Surrogate-model predictions

Formula & System & Theory & Pair binding energy (Hf_Ti(0) + Te_O(+6) → Hf_Ti–Te_O(+6)) [eV] \\
\hline
anatase TiO2 & Hf on Ti's site next to Te on O's site & ML-predicted HSE06 & -0.01 \\